Machine-learning estimates for real and hypothetical materials (not simulated directly):

Task: estimate the ML-DFT-r2SCAN result for La3BiSe6 (R-3).
Answer: αV/3 at 300 K 8.7 ppm/K